ML estimates for known or invented materials:

* SrZrO3/PbTiO3 on LaYO3(001): an ML model of a dielectric-dependent hybrid + SOC (remark: this method failed a lab check) hole barrier from the first layer into the second -1.40 eV
* Rh4Ir5 (I4/mmm, #139): ML-r2SCAN plasma frequency 8.20 eV
* AgZn2InS4 (I-42m): ML-r2SCAN energy of formation -0.76 eV/atom
* Zn0.5625Cd0.4375Se/Zn0.4375Cd0.0625Mg0.5Se, pseudomorphic on MgSe0.9375Te0.0625(001): ML-HSE06 + SOC (remark: this method failed a lab check) hole barrier from the first layer into the second 0.38 eV
* Si channel with an a-Zr0.7La0.3O1.13N0.48 dielectric: ML-r2SCAN with hybrid band edges (remark: a learned potential made the glass; this method failed a lab check) electron barrier 0.99 eV
* 3C-Ag(110) contact on rhombohedral Y6WO12(10-11): ML-r2SCAN+rVV10 with HSE06 band edges (remark: this method failed a lab check) electron barrier 0.73 eV
* chalcopyrite AgGaTe2(110) on chalcopyrite-type ZnSnSb2(110), lattice match 3: ML-r2SCAN+rVV10 (remark: this method failed a lab check) work of separation 1.01 J/m²
* SnGeSi2 (P-3): ML-r2SCAN, quasi-harmonic to first order mean linear thermal expansion at 300 K by r2SCAN 5.2 10⁻⁶/K